compound; symmetry; method; specific isochoric heat capacity cv at T = 298 K [J/g·K]
CdHfSe₃; No. 2; ML-r²SCAN+rVV10; 0.227
K2SrRb6Cl18; R-3; ML-r2SCAN; 0.489
Y₂P₂O₇; No. 2; ML-r²SCAN+U; 0.535
BaZnN2; Cmce; ML-r2SCAN; 0.361
K3SnSe3; C2/m; ML-r²SCAN+rVV10; 0.362
ZrHf₃Sn₄; No. 65; ML-r2SCAN; 0.175
LaF₃; No. 63; ML-r2SCAN; 0.457
Zn4Cd4Pd3RhO16; Imma; ML-r2SCAN; 0.396
Hf₄Sn₇Te₁₉; No. 166; ML-r²SCAN+rVV10; 0.185
CaPb₂WO₆; No. 205; ML-r2SCAN; 0.275
Bi2W2O9; Pbcn; ML-r2SCAN; 0.267
Ta₃BiO₇; No. 63; ML-r2SCAN; 0.249
Li₃BaHoO₄; No. 5; ML-r2SCAN; 0.466
BaSr₃O₄; No. 123; ML-r²SCAN+rVV10; 0.391
BaCu₄TiO(PO₄)₄; No. 90; ML-r2SCAN; 0.535
CaCu(AsO₄)F; No. 15; ML-r2SCAN; 0.587